Source of all values: a machine-learned model estimating the named method's output, not calculations or measurements. Some random noise has been added.

The surrogate r2SCAN functional places the segregation energy (dopant energy at the best interface site minus that inside the semiconductor) for the Ge-on-Si substitution at the plane of contact between ErS and Si(111) (remark: an idealized interface) at about -0.2 eV.
For the interfacial segregation energy of an interstitial H atom sitting between the Pd2B film and the Si(001) surface (remark: an idealized interface), surrogate r2SCAN yields about -0.8 eV.
In this work, the pairing energy (isolated neutral defects minus neutral pair, positive if bound) for a complex of the Ti interstitial and a single Re atom replacing Ga at nearest-neighbour separation in GaN at the surrogate HSE06 level is about 1.30 eV.
Surrogate HSE06 | the nearest-neighbour pair of an adsorbed O atom and an extra Zr atom on the monolayer in monolayer MoS2 | defect binding energy (pair and separate parts all uncharged, positive means bound) | 3.5 eV
According to surrogate HSE06, the binding energy (separated minus paired, all defects neutral) for a vacancy on the O sublattice and a single Ag atom replacing Hf on neighbouring sites in Hf0.5Zr0.5O2 in hafnia's polar orthorhombic form, with Hf and Zr in alternate (001) planes equals 6.19 eV.
With surrogate r2SCAN, the interface segregation energy (referenced to the dopant inside the semiconductor, negative if the best interface site attracts it) for amorphous Y0.8Al0.2O1.5 on Si(001) with interstitial W at the interface (remark: an idealized interface; a learned potential made the glass) is -0.36 eV.
Estimated binding energy for the nearest-neighbour pair of an adsorbed Pd atom and the Si-on-Se substitution in monolayer MoSe2 (remark: all defects neutral) (surrogate HSE06): 2.83 eV.
Note that the surrogate r2SCAN interface segregation energy (lowest-energy interface site minus semiconductor bulk site) for substitutional Se on the Si site at the plane of contact between Cr3Si and Si(110) (remark: an idealized interface) is -2.0 eV.
The predicted binding energy for Fe on the Zn sublattice and Ag occupying one Zn site side by side in ZnS (F-43m) (remark: all defects neutral), using surrogate HSE06, is 3.5 eV.
If surrogate HSE06 is used for interstitial Au captured by the Ge monovacancy in SiGe (F-43m), the resulting neutral-pair binding energy is about 3.4 eV.
Next is the C_i defect and a single Fe interstitial in adjacent positions in the Si3N4 lattice (remark: all defects neutral), where surrogate HSE06 puts the pair binding energy at 4.41 eV.
Result for the InV cluster in Si with Nb at an interstitial site attached, surrogate HSE06 level, interstitial detachment energy (cost of moving the added interstitial far from the cluster, all species neutral): about 2.3 eV.
Turning to a substitutional Zn atom at the boundary between Si(110) and a film of GdSi2 (remark: an idealized interface), the surrogate r2SCAN dopant segregation energy (positive if the dopant prefers the semiconductor interior to every interface site) amounts to -2.3 eV.
For the defect-pair binding energy (all species neutral, positive for attraction) for the 1NN complex of an interstitial Nb atom with Fe at a site normally held by Si in Si (Fd-3m), the surrogate HSE06 value is 2.3 eV.
The predicted dopant segregation energy (best interface site relative to the semiconductor interior, negative if the interface is preferred) for a single Sb atom replacing Si at an interface site in the Y3Si5/SiGe(110) stack (remark: an idealized interface), using surrogate r2SCAN, is -1.0 eV.
Using surrogate r2SCAN+rVV10, we find that the impurity-modified work of separation for the Ni(001)/spinel-type MgGa2O4(001) boundary decorated with N at a coverage of 1/4 ML (remark: this method failed a lab check: a work of adhesion's change between two substrates) is about 0.9 J/m2.
The surrogate HSE06 value of the neutral binding energy (referenced to the two isolated neutral defects, positive if pairing is favoured) for the nearest-neighbour configuration of the N_O substitutional defect and the S interstitial in BeO is about 3.74 eV.
